compound & symmetry & system & theory & isotropic part of the surface stress tensor (positive for tension) [N/m] \\
\hline
Tc9O2N4 & P-3c1 & (10-11) surface & ML-DFT (r2SCAN) & 1.5 \\
YBi3Se6 & P2_1/m & (1 0 -1)-oriented surface & ML-r2SCAN+rVV10 & 0.3 \\
bismuth cobaltite & Pnma & (1 0 0)-oriented surface & ML-DFT (r2SCAN) & 1.0 \\
Au4ZrMg5 & P4/mmm & (1 1 2)-oriented surface & ML-DFT (r2SCAN) & 1.3 \\
Pd2BaP2 & P4/mmm & (1 0 0)-oriented surface & ML-DFT (r2SCAN) & 0.3 \\
AlSr3Sb3 & Pnma & (1 0 1)-oriented surface & ML-r2SCAN+rVV10 & 0.2 \\
CuYSi & P6_3/mmc & (10-10)-oriented surface & ML-DFT (r2SCAN) & 0.1 \\
VTi2N3 & P-3m1 & (0001)-oriented surface & ML-DFT (r2SCAN) & -0.8 \\
Cr3Sn3Pd11 & I4mm & (101) surface & ML-DFT (r2SCAN) & 1.2 \\
V7GaO19 & P-6c2 & (11-20)-oriented surface & ML-DFT (r2SCAN) & 0.3 \\
MgCu2-type Ni2Np & - & (1 1 0)-oriented surface & ML-DFT (r2SCAN) & 1.7 \\
ErFe2Si2 & I4/mmm & (301) surface & ML-DFT (r2SCAN) & 0.4 \\
InZnDy & P6_3/mmc & (10-12)-oriented surface & ML-DFT (r2SCAN) & 0.9 \\
AlCr2Te4 & Fd-3m & (100) surface & ML-DFT (r2SCAN) & 1.0 \\
AgIn3As2S2 & P-4m2 & (001) surface & ML-r2SCAN+rVV10 & 0.1 \\
Ta4RhFe3 & P4/mmm & (1 0 4)-oriented surface & ML-DFT (r2SCAN) & 3.2 \\
Sr2GeO3 & P-3 & (10-11) surface & ML-DFT (r2SCAN) & 0.3 \\
MoNdO4 & I4_1/amd & (1 0 1)-oriented surface & ML-r2SCAN+U & 0.3 \\
GdF3 & P-3c1 & (0001) surface & ML-DFT (r2SCAN) & 1.9 \\
SrCeAgS3 & Pnma & (010) surface & ML-DFT (r2SCAN) & 0.1 \\
FeCoO3 & Pna21 & (010) surface & ML-r2SCAN+U & 0.9 \\
GaIr2Ca2 & Immm & (1 0 1)-oriented surface & ML-DFT (r2SCAN) & 1.8 \\
BaWOF4 & Pbcm & (100) surface & ML-r2SCAN+U & 0.1 \\
thallium monoselenide & Fm-3m & (1 1 0)-oriented surface & ML-DFT (r2SCAN) & 0.6 \\
SrMg2OS2 & Pmmn & (031) surface & ML-DFT (r2SCAN) & 0.6 \\
Ti3Ca6Fr2N11 & Cmcm & (0 2 1)-oriented surface & ML-DFT (r2SCAN) & 0.6 \\
PuRaOF4 & Pbcm & (0 0 1)-oriented surface & ML-r2SCAN+U & 0.5 \\
cobalt metavanadate & P4_2/mnm & (0 0 1)-oriented surface & ML-DFT (r2SCAN) & -0.9 \\
Zn2SrSi2 & I4/mmm & (0 0 1)-oriented surface & ML-DFT (r2SCAN) & 1.3 \\
scandium monoxide & Fm-3m & (1 1 0)-oriented surface & ML-DFT (r2SCAN) & 1.6 \\
yttrium monosilicide & P2_1/m & (0 0 1)-oriented surface & ML-DFT (r2SCAN) & 1.1 \\
NBBF & R32 & (0001)-oriented surface & ML-DFT (r2SCAN) & -0.6 \\